Machine-learning estimates, not calculations

Task: estimate the estimated r²SCAN+rVV10 result for P-3m1 TiTe2(0001) on Pmmn Cu3Sn(021).
Answer: ideal work of separation 0.68 J/m²